These calculated values have been blurred a little, so none is exact

According to approximate DFT-HSE06, Si on Zr's site next to Si on Zr's site in monoclinic ZrO2 in P21/c has an E_CBM - E(+1/0) of 4.01 eV.